Calculated results with some random noise added

Q: What does approximate DFT-HSE06 give for C on O's site next to Zn on Al's site in alpha-Al2O3 (R-3c)?
A: The binding energy Eb ((C_O-Zn_Al) (q = -1) from C_O (q = 0) + Zn_Al (q = -1), > 0 is attractive) is 0.05 eV.

Task: estimate the approximate DFT-HSE06 result for a chlorine–fluorine defect pair (Cl_S–F_S) in molybdenite (MoS2) (P63/mmc).
Answer: binding energy Eb ((Cl_S-F_S) (q = 0) from Cl_S (q = 0) + F_S (q = 0), > 0 is attractive) 0.37 eV

Q: What does approximate DFT-HSE06 give for a silicon–hydrogen defect pair (Si_Ga–H_i) in monoclinic Ga2O3?
A: The binding energy Eb (EF at midgap, > 0 is attractive) is -0.46 eV.

Q: What does approximate DFT-HSE06 give for C on O's site next to Ta on Hf's site in HfO2 (Pca21)?
A: The binding energy Eb ((C_O-Ta_Hf) (q = -1) from C_O (q = -2) + Ta_Hf (q = +1), > 0 is attractive) is 0.94 eV.

Task: estimate the approximate DFT-HSE06 result for a gallium–gallium defect pair (Ga_In–Ga_In) in cubic In2O3.
Answer: binding energy Eb ((Ga_In-Ga_In) (q = +1) from Ga_In (q = 0) + Ga_In (q = +1), > 0 is attractive) 0.27 eV

Q: What does approximate DFT-HSE06 give for an aluminum–carbon defect pair (Al_Si–C_Si) in Si?
A: The binding energy Eb (EF at midgap, > 0 is attractive) is 0.58 eV.

Task: estimate the approximate DFT-HSE06 result for a carbon–silicon defect pair (C_Ge–Si_Ge) in Ge.
Answer: binding energy Eb (EF at midgap, > 0 is attractive) -0.08 eV

Task: estimate the approximate DFT-HSE06 result for a calcium–fluorine divacancy (Vac_Ca–Vac_F) in fluorite CaF2 (remark: the host may rearrange around v_Ca(0)).
Answer: binding energy Eb (neutral defects, > 0 is attractive) 7.08 eV

Q: What does approximate DFT-HSE06 give for an oxygen–tantalum defect pair (O_Se–Ta_W) in 2H-WSe2 (P63/mmc)?
A: The binding energy Eb ((O_Se-Ta_W) (q = 0) from O_Se (q = 0) + Ta_W (q = -1) + h⁺, > 0 is attractive) is 0.14 eV.

Q: What does approximate DFT-HSE06 give for a niobium–antimony defect pair (Nb_Sn–Sb_Sn) in tetragonal rutile SnO2?
A: The binding energy Eb ((Nb_Sn-Sb_Sn) (q = +2) from Nb_Sn (q = +1) + Sb_Sn (q = +1), > 0 is attractive) is -0.59 eV.

Task: estimate the approximate DFT-HSE06 result for a carbon–hydrogen defect pair (C_i–H_i) in 4H-SiC.
Answer: binding energy Eb ((C_i-H_i) (q = +1) from C_i (q = 0) + H_i (q = +1), > 0 is attractive) 2.68 eV

Q: What does approximate DFT-HSE06 give for N on C's site next to interstitial H in C (Fd-3m)?
A: The binding energy Eb ((N_C-H_i) (q = 0) from N_C (q = 0) + H_i (q = 0), > 0 is attractive) is 3.83 eV.

Q: What does approximate DFT-HSE06 give for a carbon–sulfur defect pair (C_Si–S_O) in α-quartz SiO2 (P3221) (remark: C_Si–S_O can rearrange into a lower defect; the host may rearrange around C_Si–S_O(+2))?
A: The binding energy Eb ((C_Si-S_O) (q = +2) from C_Si (q = +1) + S_O (q = +1), > 0 is attractive) is 2.2 eV.

Task: estimate the approximate DFT-HSE06 result for Cu on Ga's site next to O on As's site in zinc-blende GaAs (F-43m).
Answer: binding energy Eb ((Cu_Ga-O_As) (q = 0) from Cu_Ga (q = -1) + O_As (q = +1), > 0 is attractive) 0.59 eV

Q: What does approximate DFT-HSE06 give for a chlorine–fluorine defect pair (Cl_O–F_O) in baddeleyite (ZrO2)?
A: The binding energy Eb (neutral defects, > 0 is attractive) is -0.57 eV.

Q: What does approximate DFT-HSE06 give for a boron–phosphorus defect pair (B_Si–P_Si) in beta-Si3N4 (P63/m) (remark: some electrons of B_Si–P_Si(-4) may be the host's own; B_Si–P_Si(-4) may not be converged; some electrons of P_Si(-3) may be the host's own)?
A: The binding energy Eb (EF at the CBM, > 0 is attractive) is -1.15 eV.